Rough figures, taken from calculations and perturbed at random.

For the Cu interstitial at the interface between Si$_{0.5}$Ge$_{0.5}$ and the Si(001) substrate (1.69 x 10^14 cm^-2) (remark: another sort of site lies lower; the alloy is an ordered stand-in), the segregation energy from bulk Si at the approximate DFT-HSE06 level of theory is 0.00 eV.
Result for Mg in place of Ge or Si at the interface of Si0.5Ge0.5 on Si(110) (1.19×10¹⁴ per cm²) (remark: another sort of site lies lower; the alloy is an ordered stand-in), approximate DFT-r2SCAN level, segregation energy from bulk Si: -0.5 eV.
In the case of Mg in place of Ge or Si at the interface of Si0.5Ge0.5 on Ge(001) (1.55×10¹⁴ per cm²) (remark: the alloy is an ordered stand-in), the energy to transfer the dopant from the Si$_{0.5}$Ge$_{0.5}$ interior to the interface from approximate DFT-r2SCAN is -0.4 eV.
System: B in place of Ge or Si at the interface of Ge on Si(111) (1.95×10¹⁴ per cm²); functional: approximate DFT-HSE06; segregation energy from bulk Si: -0.5 eV.
Based on approximate DFT-HSE06, the segregation energy from bulk Si for the Na interstitial at the interface between Si$_{0.5}$Ge$_{0.5}$ and the Si(110) substrate (1.19 x 10^14 cm^-2) (remark: the alloy is an ordered stand-in) is estimated at about -0.27 eV.
Next is Se in place of As at the interface of Al0.5Ga0.5As on GaAs(001) (1.56×10¹⁴ per cm²), where approximate DFT-r2SCAN puts the energy to transfer the dopant from the Al$_{0.5}$Ga$_{0.5}$As interior to the interface at 0.0 eV.
What does approximate DFT-r2SCAN give for the energy to transfer the dopant from the GaAs interior to the interface of the O interstitial at the interface between GaAs and the Ge(110) substrate (1.46 x 10^14 cm^-2)? -0.76 eV.
The approximate DFT-r2SCAN number for the segregation energy from bulk Ge of Se replacing Ge or Si at the interface between Ge and the Si(110) substrate (1.59 x 10^14 cm^-2) is about 0.09 eV.
